Ni (111)/monolayer α-In₂Se₃ (tetrahedral In down); ML-r2SCAN+rVV10 with HSE06 band edges (remark: this method failed a lab check); Schottky barrier height for electrons: 0.25 eV
HfN (100)/monolayer BiOCl; ML-r2SCAN+rVV10 with HSE06 band edges (remark: this method failed a lab check); Schottky barrier height for electrons: -0.78 eV
As (0001)/monolayer GaTe; ML-r2SCAN+rVV10 with HSE06 band edges (remark: this method failed a lab check); Schottky barrier height for electrons: 0.68 eV
RuO₂ (110)/monolayer ZrSe₂; ML-r2SCAN+rVV10 with HSE06 band edges (remark: this method failed a lab check); Schottky barrier height for electrons: 0.57 eV
NbSe₂/monolayer HfSe₂; ML-r2SCAN+rVV10 with HSE06 band edges (remark: this method failed a lab check); Schottky barrier height for electrons: 0.88 eV
Mg (0001)/monolayer PdS₂; ML-r2SCAN+rVV10 with HSE06 band edges (remark: this method failed a lab check); Schottky barrier height for electrons: 0.75 eV
Al (100)/monolayer PtS₂; ML-r2SCAN+rVV10 with HSE06 band edges (remark: this method failed a lab check); Schottky barrier height for electrons: 1.09 eV
ZrSiSe/monolayer WS₂; ML-r2SCAN+rVV10 with HSE06 band edges (remark: this method failed a lab check); Schottky barrier height for electrons: 1.16 eV